Formula	Symmetry	System	Theory	Remark	Result
MgHg₂S₃	Imm2, No. 44	Li-for-Mg substitution, under the most favorable growth conditions for the defect	ML-r2SCAN+rVV10 with HSE06 band edges	further charges may be stable	formation energy (charge 0, Fermi level at VBM) 0.9 eV
Zr2TiSi4PSe	Amm2	-	ML-DFT (r2SCAN)	-	modulus of elasticity 223 GPa
NiTe3Ir6Os3Pd	P-62m	-	ML-r2SCAN+rVV10	-	electrical resistivity times electron MFP 16 ×10⁻¹⁶ Ω m²
AlCoSe2O8	P2	-	ML-r2SCAN+U	-	E(lowest non-FM order) − E(FM) -2 meV per magnetic atom
Ag2SnTe2Se	Cmc21	interstitial Ba	ML-r2SCAN+rVV10, against HSE06's band edges	-	energy separation between the deepest defect level and the nearest band edge 0.18 eV
RuRe₃	P6₃/mmc, No. 194	-	ML-DFT (r2SCAN)	-	unscreened Drude plasma energy 7.2 eV
HfCo₆Si₆	Pm, No. 6	-	ML-DFT (r2SCAN)	-	phonon free energy at 298 K 23 meV/atom
CoMn₂Se₄	C2/m, No. 12	-	ML-DFT (r2SCAN)	-	ρ 6.0 g cm⁻³